Read every value below as a machine-learned estimate of what the stated method would give, not as a calculation or measurement. Some random noise has been added.

Note on a single Cl interstitial located at the Ge(110)/Li boundary (remark: an idealized interface): interfacial segregation energy (energy at the preferred interface site, taking the semiconductor interior as zero) with ML-r2SCAN is -4.67 eV.
ML-r2SCAN dopant segregation energy (positive if the dopant prefers the semiconductor interior to every interface site) for substitutional N placed at the amorphous In0.9P0.1O1.6-on-Si(001) interface (remark: an idealized interface; a learned potential made the glass): -1.6 eV.
For B occupying one Si site at the Si(001) face beneath a layer of amorphous HfSiO4 (remark: an idealized interface; a learned potential made the glass), ML-r2SCAN gives the energy of segregation (dopant at the optimal interface site minus dopant in the semiconductor) as -0.5 eV.
Our ML-r2SCAN estimate of the best-site segregation energy (interface minus semiconductor interior) for Sn occupying one Si site at the plane of contact between TiAl2 and Si(111) (remark: an idealized interface) is about -0.6 eV.
For one Ga atom in place of a host Si atom at the plane of contact between amorphous Al0.5Ca0.5O0.91N0.23 and Si3Ge(001) (remark: an idealized interface; a learned potential made the glass), the bulk-to-interface segregation energy at the ML-r2SCAN level of theory is -0.07 eV.
When an extra W atom between lattice sites at the interface between amorphous Ta0.7Ga0.3O2.2 and Si(001) (remark: an idealized interface; a learned potential made the glass) is treated with ML-r2SCAN, the segregation energy is about 0.3 eV.
The ML-r2SCAN bulk-to-interface segregation energy for substitutional P at the interface between Ga (α-gallium) and SiGe(001) (remark: an idealized interface) is about -0.9 eV.
For reference, the ML-r2SCAN bulk-to-interface transfer energy (dopant energy at the best interface site minus that in the semiconductor) for interstitial Ta at the interface that SiGe(110) forms with Pt (remark: an idealized interface) is -2.67 eV.
For a substitutional As atom at the boundary between Ge(110) and a film of TaC (remark: an idealized interface), ML-r2SCAN gives the minimum segregation energy (interface minus semiconductor interior, at the most favourable site) as about -1.52 eV.
The bulk-to-interface segregation energy for interstitial Mo at the plane of contact between Lu5Si3 and Ge(001) (remark: an idealized interface), according to ML-r2SCAN, is about -3.40 eV.
Modelling substitutional As on the Si site placed at the Ni2Ge-on-Si(110) interface (remark: an idealized interface) with ML-r2SCAN, one finds that the interfacial dopant segregation energy is -0.23 eV.
We report the ML-r2SCAN dopant segregation energy (positive if the dopant prefers the semiconductor interior to every interface site) for Zn occupying one Si site at the interface of Si(001) with an overlayer of BaSi (remark: an idealized interface) as -2.11 eV.
As for interstitial Zn where amorphous In0.8Nb0.2O1.7 meets Si(001) (remark: an idealized interface; a learned potential made the glass), the interfacial segregation energy (energy at the preferred interface site, taking the semiconductor interior as zero) with ML-r2SCAN comes out at -1.8 eV.
